Crystal  Functional  Remark  E_v(first layer) - E_v(second layer) [eV]
Si0.96875Ge0.03125/Si0.59375Ge0.40625 heterostructure, strained to Si (110)  ML-HSE06+SOC  this method failed a lab check  -0.41